{"formula": "titanium ditelluride (0001) (P-3m1)/praseodymium oxyiodide (001) (P4/nmm) contact", "xc": "ML-r2SCAN+rVV10 with HSE06 band edges", "remark": "this method failed a lab check; 4f levels left out", "n-type SBH [eV]": 2.48}
{"formula": "copper germanium telluride (101) (Imm2)/InGaP2(100) (P-4m2) [zincblende (110)] contact", "xc": "ML-r2SCAN+rVV10 with HSE06 band edges", "remark": "this method failed a lab check", "n-type SBH [eV]": 1.01}
{"formula": "silver(111) (Fm-3m)/SrCaSn(001) (Pnma) contact", "xc": "ML-r2SCAN+rVV10 with HSE06 band edges", "remark": "this method failed a lab check", "n-type SBH [eV]": 0.48}
{"formula": "tungsten disilicide (110) (I4/mmm)/calcium oxide (100) (Fm-3m) contact, lattice match 2", "xc": "ML-r2SCAN+rVV10 with HSE06 band edges", "remark": "this method failed a lab check", "n-type SBH [eV]": 2.23}
{"formula": "nickel disilicide (111) (Fm-3m)/germanium difluoride (011) (P212121) contact", "xc": "ML-r2SCAN+rVV10 with HSE06 band edges", "remark": "this method failed a lab check", "n-type SBH [eV]": 2.41}
{"formula": "P-62m TaN(11-20) on P6322 CaTa4O11(11-20)", "xc": "ML-r2SCAN+rVV10 with HSE06 band edges", "remark": "this method failed a lab check", "n-type SBH [eV]": 2.04}
{"formula": "TmTl(100) (Pm-3m)/lead(II) oxide (100) (Pbcm) contact", "xc": "ML-r2SCAN+rVV10 with HSE06 band edges", "remark": "this method failed a lab check; 4f levels left out", "n-type SBH [eV]": 0.26}
{"formula": "zinc(0001) (P63/mmc)/germanium monosulfide (100) (Pnma) contact", "xc": "ML-r2SCAN+rVV10 with HSE06 band edges", "remark": "this method failed a lab check", "n-type SBH [eV]": 0.68}
{"formula": "Ti3InN(100) (Pm-3m)/Sr3SiO(010) (Pnma) contact", "xc": "ML-r2SCAN+rVV10 with HSE06 band edges", "remark": "this method failed a lab check", "n-type SBH [eV]": 0.68}
{"formula": "YbHg(110) (Pm-3m)/lutetium nitride (100) (Fm-3m) contact", "xc": "ML-r2SCAN+rVV10 with HSE06 band edges", "remark": "this method failed a lab check", "n-type SBH [eV]": -0.18}
{"formula": "P-3m1 Ti2O(10-10) on Pnma LaYO3(001)", "xc": "ML-r2SCAN+rVV10 with HSE06 band edges", "remark": "this method failed a lab check", "n-type SBH [eV]": 2.01}
{"formula": "I41md NbP(103) on P21/c Sr2B2O5(001)", "xc": "ML-r2SCAN+rVV10 with HSE06 band edges", "remark": "this method failed a lab check", "n-type SBH [eV]": 2.39}
{"formula": "I4/mcm Mo5Ge3(101) on R-3m Bi2Te3(0001)", "xc": "ML-r2SCAN+rVV10 with HSE06 band edges", "remark": "this method failed a lab check", "n-type SBH [eV]": -0.57}
{"formula": "dinickel germanide (101) (Pnma)/InGaSb2(100) (P-4m2) [zincblende (110)] contact", "xc": "ML-r2SCAN+rVV10 with HSE06 band edges", "remark": "this method failed a lab check", "n-type SBH [eV]": -0.08}
{"formula": "P-31m Ta2N(0001) on Pnma Ca2Sn(100)", "xc": "ML-r2SCAN+rVV10 with HSE06 band edges", "remark": "this method failed a lab check", "n-type SBH [eV]": 0.03}
{"formula": "trititanium aluminide (10-10) (P63/mmc)/strontium carbonate (101) (Pnma) contact", "xc": "ML-r2SCAN+rVV10 with HSE06 band edges", "remark": "this method failed a lab check", "n-type SBH [eV]": 1.46}
{"formula": "titanium(0001) (P63/mmc)/barium germanate (001) (P212121) contact", "xc": "ML-r2SCAN+rVV10 with HSE06 band edges", "remark": "this method failed a lab check", "n-type SBH [eV]": 0.28}
{"formula": "aluminum(110) (Fm-3m)/SrN6(113) (Fddd) contact", "xc": "ML-r2SCAN+rVV10 with HSE06 band edges", "remark": "this method failed a lab check", "n-type SBH [eV]": 1.31}
{"formula": "Mo2GaC(0001) (P63/mmc)/sodium bromide (110) (Fm-3m) contact", "xc": "ML-r2SCAN+rVV10 with HSE06 band edges", "remark": "this method failed a lab check", "n-type SBH [eV]": 0.93}
{"formula": "I4/mmm Pt2Si(112) on Cmcm BaCu4S3(010)", "xc": "ML-r2SCAN+rVV10 with HSE06 band edges", "remark": "this method failed a lab check", "n-type SBH [eV]": 0.31}
{"formula": "scandium monosulfide (100) (Fm-3m)/germanium telluride (100) (Fm-3m) contact, lattice match 2", "xc": "ML-r2SCAN+rVV10 with HSE06 band edges", "remark": "this method failed a lab check", "n-type SBH [eV]": -0.02}
{"formula": "niobium phosphide (103) (I41md)/MgAl2C2(0001) (P-3m1) contact", "xc": "ML-r2SCAN+rVV10 with HSE06 band edges", "remark": "this method failed a lab check", "n-type SBH [eV]": 1.88}
{"formula": "tantalum nitride (100) (Fm-3m)/zinc orthostannate (010) (Imma) [spinel (110)] contact", "xc": "ML-r2SCAN+rVV10 with HSE06 band edges", "remark": "this method failed a lab check", "n-type SBH [eV]": -0.04}
{"formula": "Cmcm TiSi2(010) on Fm-3m CdO(100), fit 2", "xc": "ML-r2SCAN+rVV10 with HSE06 band edges", "remark": "this method failed a lab check", "n-type SBH [eV]": -1.05}